Formula; Functional; Remark; Interface separation energy [J m⁻²]
scandium trialuminide (111) coating on molybdenum disilicide-type tungsten disilicide (101); ML-r²SCAN+rVV10; this method failed a lab check; 2.73
potassium (110) coating on fluorite-type lead fluoride (111); ML-r²SCAN+rVV10; this method failed a lab check; 0.55
nickel monoaluminide (110) coating on wurtzite-type zinc oxide (10−10); ML-r²SCAN+rVV10; this method failed a lab check; 1.67
copper (111) coating on CrB-type tantalum monoboride (111); ML-r²SCAN+rVV10; this method failed a lab check; 3.78
tin (100) coating on Ti-terminated 211 MAX-type Ti2AlC (0001); ML-r²SCAN+rVV10; this method failed a lab check; 3.41
nickel monoaluminide (110) coating on W5Si3-type pentamolybdenum trisilicide (101); ML-r²SCAN+rVV10; this method failed a lab check; 3.51
bismuth (0001) coating on ζ-Fe2N-type dimolybdenum carbide (101); ML-r²SCAN+rVV10; this method failed a lab check; 1.73
tungsten (110) coating on B-terminated aluminium diboride-type aluminum diboride (0001); ML-r²SCAN+rVV10; this method failed a lab check; 5.26
zinc (0001) coating on rock salt-type barium oxide (110); ML-r²SCAN+rVV10; this method failed a lab check; 1.16
antimony (0001) coating on B-terminated CuAl2-type ditungsten boride (001); ML-r²SCAN+rVV10; this method failed a lab check; 1.08
sodium (110) coating on fluorite-type lead fluoride (111); ML-r²SCAN+rVV10; this method failed a lab check; 0.60
iron (110) coating on bismite-type bismuth oxide (010); ML-r²SCAN+rVV10; this method failed a lab check; 1.41
titanium nitride (001) coating on monazite-type lanthanum phosphate (010); ML-r²SCAN+rVV10; this method failed a lab check; 0.66
Ni(111) on MoB(110) (α-MoB structure); ML-r²SCAN+rVV10; this method failed a lab check; 4.26
Li(110) on LaScO3(001) (orthorhombic perovskite structure); ML-r²SCAN+rVV10; this method failed a lab check; 1.24
AgMg (110) coating on Al-terminated 211 MAX-type vanadium aluminum carbide (0001); ML-r²SCAN+rVV10; this method failed a lab check; 2.23